Tc3Ti on amorphous Al2O3 with 7 O/nm² between them | ML-r²SCAN (remark: a learned potential made the glass) | unrelaxed work of separation 2.53 J/m²
a-ZrO2/BaTi interface | ML-r²SCAN (remark: a learned potential made the glass) | unrelaxed work of separation 3.08 J/m²
a-HfO2/Y3Ga interface, with 7 interfacial O atoms per nm² | ML-r²SCAN (remark: a learned potential made the glass) | unrelaxed work of separation 3.64 J/m²
a-SiO2/Mo3Pt interface | ML-r²SCAN (remark: a learned potential made the glass) | unrelaxed work of separation 1.34 J/m²
a-SiO2/CaSc interface | ML-r²SCAN (remark: a learned potential made the glass) | unrelaxed work of separation 3.22 J/m²
a-Al2O3/Cd3Si interface | ML-r²SCAN (remark: a learned potential made the glass) | unrelaxed work of separation 0.73 J/m²
a-ZrO2/crystalline Ta3Ag interface | ML-r²SCAN (remark: a learned potential made the glass) | unrelaxed work of separation 3.30 J/m²
crystalline Ru3Pd on amorphous ZrO2 | ML-r²SCAN (remark: a learned potential made the glass) | unrelaxed work of separation 1.51 J/m²
a-SiO2/Pt3Fe interface | ML-r²SCAN (remark: a learned potential made the glass) | unrelaxed work of separation 0.55 J/m²
a-HfSiO4/crystalline Zr3AlC4 interface | ML-r²SCAN (remark: a learned potential made the glass) | unrelaxed work of separation 2.29 J/m²
crystalline HfN on amorphous ZrO2 with 4.5 O/nm² between them | ML-r²SCAN (remark: a learned potential made the glass) | unrelaxed work of separation 5.53 J/m²
a-HfO2/largely disordered Pb3In interface, with 4.5 interfacial O atoms per nm² | ML-r²SCAN (remark: a learned potential made the glass) | unrelaxed work of separation 2.68 J/m²
crystalline PtOs on amorphous HfO2 | ML-r²SCAN (remark: a learned potential made the glass) | unrelaxed work of separation 1.60 J/m²
a-Al2O3/crystalline AlPt interface, with 4.5 interfacial O atoms per nm² | ML-r²SCAN (remark: a learned potential made the glass) | unrelaxed work of separation 3.10 J/m²
crystalline Al3Re on amorphous HfSiO4 | ML-r²SCAN (remark: a learned potential made the glass) | unrelaxed work of separation 1.49 J/m²
a-HfO2/crystalline Au3Cu interface, with 7 interfacial O atoms per nm² | ML-r²SCAN (remark: a learned potential made the glass) | unrelaxed work of separation 2.68 J/m²
a-Al2O3/crystalline Tc3Al interface | ML-r²SCAN (remark: a learned potential made the glass) | unrelaxed work of separation 1.78 J/m²
La3Pd on amorphous ZrO2 with 7 O/nm² between them | ML-r²SCAN (remark: a learned potential made the glass) | unrelaxed work of separation 4.02 J/m²
a-ZrO2/Lu3Ni interface, with 2 interfacial O atoms per nm² | ML-r²SCAN (remark: a learned potential made the glass) | unrelaxed work of separation 4.84 J/m²
a-ZrO2/crystalline Mg3V interface | ML-r²SCAN (remark: a learned potential made the glass) | unrelaxed work of separation 2.59 J/m²
a-HfO2/crystalline HfW interface, with 7 interfacial O atoms per nm² | ML-r²SCAN (remark: a learned potential made the glass) | unrelaxed work of separation 3.41 J/m²
crystalline IrOs on amorphous Al2O3 | ML-r²SCAN (remark: a learned potential made the glass) | unrelaxed work of separation 1.39 J/m²
a-Al2O3/crystalline Zr3ScC4 interface | ML-r²SCAN (remark: a learned potential made the glass) | unrelaxed work of separation 3.51 J/m²
a-HfSiO4/PtZr interface | ML-r²SCAN (remark: a learned potential made the glass) | unrelaxed work of separation 2.15 J/m²